Surrogate-model predictions

We ran estimated r²SCAN+rVV10 on orthorhombic PtGe(001) covered by bcc Nb(110) and found that its W_sep is 3.65 J/m². We ran estimated r²SCAN+rVV10 on tetragonal TaP(001) covered by α2-Ti3Al(10-10) and found that its W_sep is 4.73 J/m². We ran estimated r²SCAN+rVV10 on rhombohedral Sr2NBr(10-14) covered by hcp Er(0001) (remark: this method failed a lab check: work of separation) and found that its W_sep is 1.12 J/m². We ran estimated r²SCAN+rVV10 on I-42d AgGaSe2(103) on P63/mmc LiNbO2(0001) and found that its W_sep is 0.76 J/m².